Approximate values from a learned model for known or invented materials (not simulated directly):

Within ML-r2SCAN, a ScGa2/AlP(001) Schottky contact is found to have a specific interfacial energy of 0.50 J/m².
Within ML-r2SCAN, a RuO2/diamond(111) Schottky contact is found to have a specific interfacial energy of 2.40 J/m².
Within ML-r2SCAN, a Rh2Sn/β-Ga2O3(001) Schottky contact is found to have a specific interfacial energy of 1.52 J/m².
YGa2 on BeTe(110) was studied in ML-r2SCAN, where its specific interfacial energy equals 0.03 J/m².
an OsO2/O-terminated diamond(110) Schottky contact was studied in ML-r2SCAN, where its specific interfacial energy equals -0.54 J/m².
a Hf/N-terminated diamond(111) Schottky contact was studied in ML-r2SCAN, where its specific interfacial energy equals 0.78 J/m².
a ZrW2/GaN(000-1) Schottky contact was studied in ML-r2SCAN, where its specific interfacial energy equals -0.77 J/m².
a ZrPt3/CdS(000-1) Schottky contact was studied in ML-r2SCAN, where its specific interfacial energy equals 0.95 J/m².
a ScPd3/Ge(110) Schottky contact was studied in ML-r2SCAN, where its specific interfacial energy equals 0.25 J/m².
Sc3In on GaN(000-1) was studied in ML-r2SCAN, where its specific interfacial energy equals -2.69 J/m².
Within ML-r2SCAN, an ErS/Ge(001) Schottky contact is found to have a specific interfacial energy of 0.50 J/m².
an ErH2/diamond(111) Schottky contact was studied in ML-r2SCAN, where its specific interfacial energy equals 2.74 J/m².